glassy Ga₀.₀₉Si₀.₀₆As₀.₅₁Te₀.₀₇Se₀.₂₇ / ML-r2SCAN+D3 (remark: a learned potential made the glass) / predicted gap without tail states 1.4 eV
BiMoNaO₈W in I-4, no. 82 / ML-DFT-r2SCAN (remark: without LO-TO splitting) / top optical phonon 936 cm-1
CrNi4 in Immm / ML-DFT-r2SCAN / bulk modulus 200 GPa
glassy Ta₀.₈₁Ba₀.₁₉O₂.₂₁ / ML-r2SCAN+rVV10 (remark: a learned potential made the glass) / Young's modulus 76 GPa
amorphous Si97Ta3 oxynitride with 25% N / ML-DFT-HSE06 (remark: a learned potential made the glass) / predicted gap with tail states 4.1 eV
CdHg₂K₂S₄ in Pbcn, no. 60, (010) surface plane / ML-r2SCAN+rVV10 / ionization energy 5.0 eV
β-I₂Zr / ML-DD-r2SCANH with spin-orbit coupling / predicted band gap 0.8 eV
glassy Sr₀.₆₃Si₀.₃₇O₁.₃₇ / an ML model of a learned potential / density 3.9 g/cm³
InP/ZnₓCd₁₋ₓSe (x = 0.6875) heterostructure, pseudomorphic on AlAs₀.₁₈₇₅Sb₀.₈₁₂₅(001) / ML-HSE06+SOC (remark: this method failed a lab check) / hole barrier from the first layer into the second 0.3 eV
AuGaIn₂Pb₂Te₇ in I-4, no. 82, (110) surface plane / ML-r2SCAN+rVV10 / ionization energy 5.1 eV
amorphous Hf61Al39 oxynitride with 30% N / ML-r2SCAN with HSE06's shift (remark: a learned potential made the glass; this method failed a lab check) / predicted Tauc gap 3.9 eV
bilayer BiSbS3 / ML-r2SCAN+rVV10 (remark: this method failed a lab check) / work of separation 0.28 J/m²
SnGeS2 in P21/m / ML-r2SCAN+rVV10 / hole mass 0.5 m_e
La₂Pd₃Pt₄Sc₃Y₃ in Cmmm, no. 65 / ML-DFT-r2SCAN / shear modulus 27 GPa
P-421m BaSe3(100) on R-3c TeO3(11-20) / ML-r2SCAN+rVV10 with HSE06 band edges / valence offset (film less substrate) 2.7 eV
K₂Mo₂O₇ in P-1, no. 2 / ML-DFT-HSE06 / predicted band gap 5.0 eV
Ag₂GeMnSe₄ in Pmn2₁, no. 31 / ML-r2SCAN+rVV10 (remark: without LO-TO splitting) / top optical phonon 278 cm-1
O₃SiZn in R-3, no. 148 / ML-DFT-r2SCAN / shear modulus 85 GPa
InP/InₓGa₁₋ₓAs (x = 0.5625) heterostructure, pseudomorphic on InAs(001) / ML-HSE06+SOC (remark: this method failed a lab check) / electron barrier from the first layer into the second -0.4 eV
ordered Na₀.₅Li₃.₅FeH₆ in Pmma, no. 51, at 300 K / ML-DFT-r2SCAN / isotopically pure lattice thermal conductivity 4 W/(m K)
CsAuNpS3 in P2 / ML-r2SCAN+rVV10 (remark: without LO-TO splitting) / top optical phonon 329 cm-1
CaGe₂NiRu in I-4m2, no. 119, (001) surface plane / ML-DFT-r2SCAN / surface energy 1.1 J/m2
P63/mcm Hf5Al3N(10-10) on F-43m GaSb(110) / ML-r2SCAN+rVV10 with HSE06 band edges (remark: this method failed a lab check) / electron barrier 0.3 eV
CoAs/GaN(000-1) interface / ML-r2SCAN with HSE06 band edges (remark: this method failed a lab check) / electron barrier 1.0 eV